ML estimates for materials that may not exist (not calculations).

With ML-r2SCAN+rVV10 with HSE06 band edges, we obtain for Cu(001) bonded to MgF2(100) a Schottky barrier Φn of 2.56 eV.
Calculations on Mo(110) on CaWO4(001) (scheelite structure) with ML-r2SCAN+rVV10 with HSE06 band edges yield a Schottky barrier Φn of 1.26 eV.
With ML-r2SCAN+rVV10 with HSE06 band edges, we obtain for Co(0001) on BaF2(111) (fluorite structure) a Schottky barrier Φn of 3.29 eV.
Calculations on Al3Sc(111) bonded to Ti-ended PbTiO3(100) with ML-r2SCAN+rVV10 with HSE06 band edges yield a Schottky barrier Φn of 0.39 eV.
With ML-r2SCAN+rVV10 with HSE06 band edges, we obtain for Ir(001) bonded to NaTaO3(010) a Schottky barrier Φn of 0.88 eV.
With ML-r2SCAN+rVV10 with HSE06 band edges, we obtain for Rh(001) bonded to LaInO3(010) a Schottky barrier Φn of 2.07 eV.
Calculations on Hf(0001) bonded to SrO-ended SrTiO3(001) with ML-r2SCAN+rVV10 with HSE06 band edges yield a Schottky barrier Φn of 0.00 eV.
With ML-r2SCAN+rVV10 with HSE06 band edges, we obtain for Pb(111) bonded to Ca-ended CaZrO3(010) a Schottky barrier Φn of 2.19 eV.
With ML-r2SCAN+rVV10 with HSE06 band edges, we obtain for Ag(111) bonded to LaPO4(010) a Schottky barrier Φn of 3.60 eV.
Calculations on Pt3Sn(111) bonded to baddeleyite-structured ZrO2(−111) with ML-r2SCAN+rVV10 with HSE06 band edges yield a Schottky barrier Φn of 2.02 eV.
Calculations on Ir(001) bonded to Ca-ended CaTiO3(010) with ML-r2SCAN+rVV10 with HSE06 band edges yield a Schottky barrier Φn of 1.22 eV.
Calculations on Ag(001) bonded to Li2CO3(001) with ML-r2SCAN+rVV10 with HSE06 band edges yield a Schottky barrier Φn of 3.55 eV.